ML-DFT (r2SCAN) predicts that Ca3Zr2NaN6 (C2/m) has a SOC-corrected formation energy of -1.21 eV atom⁻¹.